crystal  space group  system  functional  remark  result
K3Pd2H4  Cmcm, no. 63  -  ML-r²SCAN  -  estimated energy band gap 0.00 eV
Y4SbAs2Se  P2/m, no. 10  -  ML-r2SCAN+rVV10  -  B_0 79 GPa
(110) BaTiO3 surface  Pm-3m, no. 221  -  ML-r²SCAN  -  ionization potential (IP) 6.24 eV
amorphous As0.4Se0.33Ti0.27  -  -  ML-r2SCAN+rVV10  a learned potential made the glass  mass per unit volume 4.65 g cm⁻³
Ca2CoZnN  P4/mmm, no. 123  -  ML-r²SCAN  -  estimated energy band gap 0.00 eV
TiAl(101) on BaF2(111) (fluorite structure)  -  -  ML-r2SCAN+rVV10  this method failed a lab check  ideal work of separation 0.67 J/m²
Sr2AlCuTeAs2  P63/mmc, no. 194  -  ML-r2SCANh  -  ε_s 13.3
(01-1) AgPtF6 surface  P-1, no. 2  from the bulk band edges  ML-HSE06  -  ionization potential (IP) 9.46 eV